Predictions of a model fitted to DFT for possibly hypothetical materials

With ML-r²SCAN, we obtain for Co4Sn8Te8Pd3Rh (No. 99) a shear modulus of 45.9 GPa.
Calculations on a-As-Se-Sb (44 at.% Se and 10 at.% Sb, balance As) with an ML model of a learned potential yield a mass density ρm of 4.52 g/cc.